# Approximate values from a learned model for materials that may not exist (not simulated directly)

* Hf4Zr2B11W12C5 (I4/mmm): ML-r²SCAN formation energy per atom -0.6 eV per atom
* a-Ge49S16Se35: ML-r²SCAN (remark: a learned potential made the glass) ε_s 19
* amorphous Si50Co50 oxide: ML-r²SCAN with HSE06's shift (remark: a learned potential made the glass; this method failed a lab check) estimated Tauc gap energy E_T 4.2 eV
* Ti3Bi2S2 (R-3m): ML-r²SCAN electron-phonon resistivity at 300 K 86 uOhm cm
* cubic PrH2 (111)/tetragonal ZrO2 (100), coincidence cell 3: ML-r²SCAN+rVV10 with HSE06 band edges (remark: this method failed a lab check; 4f levels left out) electron injection barrier 1.0 eV
* a-B28C12Fe60: ML-r²SCAN (remark: a learned potential made the glass) energy of formation 0.1 eV per atom
* CuCa3O4 (R-3m): ML-r²SCAN+U formation energy per atom -2.6 eV per atom
* Ba3Sr3Cr2O12 (Imma): ML-r²SCAN (remark: without LO-TO splitting) ω_max(Γ) 839 cm⁻¹
* Pd4Pt2Sn(110) slab (C2/m): ML-RPBE nitrogen adsorption energy calculated with the RPBE functional 1.0 eV
* amorphous Sn42Zr34B24 oxide: ML-r²SCAN+rVV10 (remark: a learned potential made the glass) mass density 5.4 g/cc
* beta-tungsten, dilute limit of P doping: ML-r²SCAN ΔH_sol (elemental solute reference) 0.9 eV
* Sc6Cu9Ag5 (P-3m1): ML-r²SCAN shear modulus G 32 GPa
* Os (0001)/CuAl2-structured Ni2B (101): ML-r²SCAN+rVV10 (remark: this method failed a lab check) work of separation 4.9 J m-2
* TaRhTe4 (2L): ML-r²SCAN+rVV10 (remark: this method failed a lab check) work of separation 0.36 J m-2
* Ti2In4Te2Se3 (I4/mcm): ML-r²SCAN (remark: without LO-TO splitting) ω_max(Γ) 287 cm⁻¹
* LuSi deposited on AlN (10-10): ML-r²SCAN with HSE06 band edges (remark: this method failed a lab check) electron injection barrier 2.5 eV
* trigonal PtSe2 (0001) on a cubic Bi12SiO20 (110) substrate: ML-r²SCAN+rVV10 (remark: this method failed a lab check) work of separation 0.3 J m-2
* Ca2Cu7Ga(210) slab (P-4m2): ML-RPBE E_ads of HCOO (RPBE) -2.4 eV
* cubic NdHg (110)/tetragonal HfO2 (001): ML-r²SCAN+rVV10 with HSE06 band edges (remark: this method failed a lab check; 4f levels left out) electron injection barrier 1.3 eV
* Ru5Ir (Amm2): ML-r²SCAN formation energy per atom 0.0 eV per atom
* a-Se14Te86: ML-HSE (remark: a learned potential made the glass) estimated electronic gap not counting tail states 1.1 eV
* a-As18Sb33Se49: ML-HSE (remark: a learned potential made the glass) estimated electronic gap not counting tail states 1.8 eV
* film of cubic GaP (100) on rhombohedral KPrTe2 (0001): ML-r²SCAN+rVV10 with HSE06 band edges (remark: 4f levels left out) band offset VBM(film) − VBM(substrate) 0.2 eV
* Mn6CoRu(010) slab (Cmmm): ML-r²SCAN surface energy per unit area 2.1 J m-2